Estimated by a model fitted to DFT

| crystal | space group | case | functional | result |
|---|---|---|---|---|
| quartz (SiO2) | P3221, #154 | Si(O)–Na(i) center | estimated HSE06 hybrid DFT | complex binding energy (Si(O)⁺³ + Na(i)⁺¹ -> (Si(O)-Na(i))⁺⁴, positive means attraction) -1.42 eV |
| diamond cubic Si | Fd-3m, #227 | Al(Si)–Na(i) center | ML-estimated HSE06 hybrid DFT | complex binding energy (n-type limit, EF = Ec, positive means attraction) 0.57 eV |
| 2H-WS2 | P63/mmc | Ti on W's site next to Zr on W's site | ML-estimated HSE06 hybrid DFT | complex binding energy (Ti(W)⁻¹ + Zr(W)⁻² -> (Ti(W)-Zr(W))⁻³, positive means attraction) -0.92 eV |
| zinc-blende SiGe | F-43m, #216 | S(Ge)–Ge(i) center, an ordered alloy | ML-predicted HSE06 hybrid DFT | complex binding energy (S(Ge)⁰ + Ge(i)⁰ -> (S(Ge)-Ge(i))⁰, positive means attraction) 1.84 eV |
| diamond (C) | - | Au(C)–Cl(C) center | ML-predicted HSE06 hybrid DFT | complex binding energy (EF = Ev + Eg/2, positive means attraction) 5.4 eV |
| theta-Al2O3 | - | Ge(Al)–N(O) center | surrogate HSE06 hybrid DFT | complex binding energy (Ge(Al)⁺¹ + N(O)⁺¹ -> (Ge(Al)-N(O))⁺², positive means attraction) -0.58 eV |
| cuprite Cu2O | - | complex of boron replacing copper and a carbon interstitial | estimated HSE06 hybrid DFT | complex binding energy (B(Cu)⁺¹ + C(i)⁺¹ -> (B(Cu)-C(i))⁺², positive means attraction) 1.78 eV |
| monoclinic HfO2 | - | La(Hf)–Ni(i) center | ML-HSE06 hybrid DFT | complex binding energy (La(Hf)⁻¹ + Ni(i)⁺³ -> (La(Hf)-Ni(i))⁺², positive means attraction) 1.02 eV |
| zinc-blende ZnSe | F-43m, #216 | O(Se)–Co(i) center | ML-estimated HSE06 hybrid DFT | complex binding energy (O(Se)⁰ + Co(i)⁺¹ -> (O(Se)-Co(i))⁺¹, positive means attraction) 0.25 eV |
| beta-Si3N4 | P63/m, #176 | Y(Si)–V(N) center | estimated HSE06 hybrid DFT | complex binding energy (Y(Si)⁻¹ + V(N)⁺³ -> (Y(Si)-V(N))⁺², positive means attraction) 4.15 eV |
| rutile SnO2 | P42/mnm | F on O's site next to Ti on Sn's site | surrogate HSE06 hybrid DFT | complex binding energy (p-type limit, EF = Ev, positive means attraction) -0.03 eV |
| wurtzite GaN | - | Se(N)–V(Ga) center | estimated HSE06 hybrid DFT | complex binding energy (Se(N)⁺¹ + V(Ga)⁻² -> (Se(N)-V(Ga))⁻¹, positive means attraction) 2.91 eV |